A fitted model's guesses (not first-principles results).

Compound & Symmetry & Functional & Largest energy harvesting figure of merit e$_{31}$,f²/ε [GPa] \\
\hline
Bi$_2$GeO$_5$ & Cmc2$_1$ & ML-r²SCAN & 6.92 \\
Tl$_3$Ga$_5$HfO$_{14}$ & P321 & ML-r²SCAN & 1.20 \\
K$_4$AgBiTe & R3m & ML-r2SCAN+rVV10 and r2SCAN & 0.03 \\
WHfSeS$_3$ & P$\bar{6}$m2 & ML-r2SCAN+rVV10 and r2SCAN & 0.07 \\
ordered AlSb$_{0.5}$P$_{0.5}$ & I$\bar{4}$2d & ML-r²SCAN & 0.02 \\
Al1 Ca2 Sc1 Se5 & #36 & ML-r2SCAN+rVV10 and r2SCAN & 0.51 \\
BeGeAs2 & I-42d & ML-r²SCAN & 0.27 \\
BeInAlTe3S & P1 & ML-r2SCAN+rVV10 and r2SCAN & 0.41 \\